Neural-network predictions for real and hypothetical materials

Calculations on Bi7 C4 Hf8 Ta1 (R3̄m) with ML-r2SCAN meta-GGA yield an intrinsic resistivity at 300 K of 29.9 μΩ cm. With ML-PBEsol with spin–orbit coupling, we obtain for Ga1 La1 Pd3 (Imma) an intrinsic resistivity at 300 K of 32.0 μΩ cm. Calculations on Ba3Ag2Bi4 (R-3) with ML-PBEsol with spin–orbit coupling yield an intrinsic resistivity at 300 K of 115 μΩ cm. Calculations on Nb1 Se1 Te1 (P6₃mc) with ML-r2SCAN meta-GGA yield an intrinsic resistivity at 300 K of 164 μΩ cm. Calculations on CaNiBi (F-43m) with ML-PBEsol with spin–orbit coupling yield an intrinsic resistivity at 300 K of 28.0 μΩ cm. With ML-r2SCAN meta-GGA, we obtain for ThGe (Pnma) an intrinsic resistivity at 300 K of 71 μΩ cm. Calculations on Fe1 Ge1 Rh2 (I4/mmm) with ML-PBEsol with spin–orbit coupling yield an intrinsic resistivity at 300 K of 11.3 μΩ cm. Calculations on Al1 Sc2 (I4/mcm) with ML-r2SCAN meta-GGA yield an intrinsic resistivity at 300 K of 56 μΩ cm. Calculations on Ca1 Ge2 Pt2 (I4/mmm) with ML-r2SCAN meta-GGA yield an intrinsic resistivity at 300 K of 34.3 μΩ cm. Calculations on Zr4YN2 (Cmcm) with ML-r2SCAN meta-GGA yield an intrinsic resistivity at 300 K of 58 μΩ cm. With ML-r2SCAN meta-GGA, we obtain for C1 Mg3 (P3̄m1) an intrinsic resistivity at 300 K of 7.5 μΩ cm. With ML-r2SCAN meta-GGA, we obtain for Fe1 Ga4 In9 Ni4 (P1̄) an intrinsic resistivity at 300 K of 38.0 μΩ cm. Calculations on O8 Tl9 V3 (P2) with ML-r2SCAN meta-GGA yield an intrinsic resistivity at 300 K of 63 μΩ cm. With ML-r2SCAN meta-GGA, we obtain for Th2PaSi3Sn3 (C2/m) an intrinsic resistivity at 300 K of 40.0 μΩ cm. With ML-r2SCAN meta-GGA, we obtain for TiC (titanium(IV) carbide) (P222₁) an intrinsic resistivity at 300 K of 22.4 μΩ cm. Calculations on Bi4 Cu1 La2 (P4̄m2) with ML-PBEsol with spin–orbit coupling yield an intrinsic resistivity at 300 K of 31.7 μΩ cm.